# Learned estimates of DFT results for known or invented materials (not simulated directly)

[ML-r²SCAN+rVV10 with HSE06 band edges] Na2Te(110)/Ba5Nb4O15(0001) heterostructure: valence offset (film less substrate) = 2.51 eV
[ML-r²SCAN+rVV10] C4H12Br4PtS2 [P21/c]: mean electron effective mass = 2.04 m_e
[ML-HSE06 on a learned potential's paths] WB4 [Pnma], tungsten vacancy migration, path: the easiest: migration barrier = 4.24 eV
[ML-r2SCAN meta-GGA] Nd4GaSbS9 [Aea2]: static dielectric constant = 18.4